Estimates, from a fitted model

The room-temperature ML-estimated band gap for Rb0.36Cs8.64Se24Bi13 is approximately 1.0 electron volts.